Rough figures, taken from calculations and perturbed at random

approximate HSE06 predicts that Nb_Hf–S_O in m-HfO2 (remark: a level of Nb_Hf–S_O may be missing) has a binding energy (positive if they attract) (between neutral defects) of 0.28 eV. approximate HSE06 predicts that B on Ga's site next to interstitial N in wurtzite GaN (P63mc) has a binding energy (positive if they attract) (between neutral defects) of 1.45 eV. approximate HSE06 gives Hf_Al–N_O in alpha-Al2O3 (No. 167) a binding energy (positive if they attract) (Hf_Al(+1) + N_O(+1) → Hf_Al–N_O(+2)) of 0.04 eV. approximate r²SCAN gives O migration by the vacancy mechanism in AlN (P63mc) (wurtzite, on N's site, paired with a vacancy of N, charge +2) (remark: The guest and the vacancy have formal charges of one sign, so they may repel, and be kept together only by the definition) a migration barrier (within the (0 0 1) plane) of 4.66 eV. approximate HSE06 predicts that Sb on Si's site next to a vacancy of Si in diamond cubic Si (Fd-3m) has a binding energy (positive if they attract) (between neutral defects) of 1.28 eV. approximate HSE06 gives C_O–Li_i in beta-Ga2O3 (No. 12) a binding energy (positive if they attract) (C_O(0) + Li_i(+1) → C_O–Li_i(+1)) of -0.04 eV. approximate HSE06 predicts that S on C's site next to a vacancy of C in 4H-SiC (P63mc) has a transition level above valence band (+1/0) of 1.42 eV. approximate HSE06 gives Hf_Si–Si_N in beta-Si3N4 (No. 176) (remark: Hf_Si–Si_N(+4) may not be converged) a binding energy (positive if they attract) (Fermi level at the valence band's top) of 3.45 eV. approximate HSE06 predicts that V_Si–Li_i in low quartz (SiO2) (remark: the host may rearrange around v_Si–Li_i(0)) has a binding energy (positive if they attract) (between neutral defects) of 5.35 eV. approximate HSE06 gives a vacancy of Ge next to interstitial Li in diamond-cubic Ge (Fd-3m) (remark: the atom fills the vacancy) a binding energy (positive if they attract) (Fermi level at mid-gap) of 1.06 eV. approximate HSE06 predicts that interstitial Ga (Ga_i) diffusion in tetragonal TiO2 (No. 141) (anatase, +3 charge state) has a migration barrier (in all three dimensions) of 0.91 eV. approximate r²SCAN gives interstitial Zr (Zr_i) diffusion in GaSb (+1 charge state, unpaired electrons: 3) (remark: If the spin changes on the way, to 1 unpaired electrons, the barrier in r2SCAN could be as low as 1.47 eV) a migration barrier (in all three dimensions) of 1.84 eV.